A machine-learned model estimated all of the following values to approximate the stated functional; they are not calculations or measurements. Some random noise has been added.

For the interface between Bi (0001) and WO₃ (1̄01) containing 9.7 Zr atoms per square nanometre (remark: not checked against measurements), ML-predicted r²SCAN gives the work of adhesion (energy per area to part the interface into relaxed surfaces, leaving the impurity where the energy is lower) as 1.2 J/m2.
ML-predicted HSE puts the complex binding energy (sum of the two neutral formation energies minus that of the neutral pair) for P on the S sublattice and a single As atom replacing W in adjacent positions in the 1L WS₂ lattice at 0.8 eV.
Applied to K-terminated KMgF₃ (001) covered first with an amount of Cl equivalent to 3/4 ML and then with Au (111) (remark: not checked against measurements), ML-predicted r²SCAN gives the relaxed separation work as about 0.3 J/m2.
We report the ML-predicted r²SCAN dopant segregation energy (positive if the dopant prefers the semiconductor interior to every interface site) for an interstitial Co atom at the SiGe (001) face beneath a layer of ZrGe₂ (remark: an idealized interface) as -2.2 eV.
For an extra Cl atom between lattice sites sitting between the LaGa₂ film and the Si (001) surface (remark: an idealized interface), the ML-predicted r²SCAN best-site segregation energy (interface minus semiconductor interior) is -3.6 eV.
We report the ML-predicted HSE binding energy (neutral defects, energy released on pairing) for Sc on Si's site next to Ti on Si's site in diamond cubic Si (Fd-3m) as about 2.27 eV.
Evaluating the segregation energy (dopant energy at the best interface site minus that inside the semiconductor) for an interface between Cr and Si (111) containing P on a host lattice site (remark: an idealized interface) with ML-predicted r²SCAN gives -1.1 eV.
As for a nearest-neighbor Sc_i–N_i pair in alpha-Al2O3 (R-3c), the binding energy E_b (positive if bound) for neutral defects with ML-predicted HSE comes out at 6.3 eV.
Entry for the (Ru(Ga)–O(i)) defect complex in zinc-blende gallium phosphide (#216): ML-predicted HSE Eb (energy released on pairing) for neutral pair from neutral constituents = about 0.7 eV.
